Machine-learning estimates, not calculations

formula; system; method; result
monoclinic HfO2; first-neighbour pair formed by the Al_Hf substitutional defect and one P atom in place of a host O atom; ML-HSE06; reaction energy gain for Al_Hf(-1) + P_O(+3) → Al_Hf–P_O(+2) 3.01 eV
4H-SiC; C interstitial and interstitial Co side by side; ML-HSE06; binding energy of the complex formed via C_i(-1) + Co_i(0) → C_i–Co_i(-1) 2.49 eV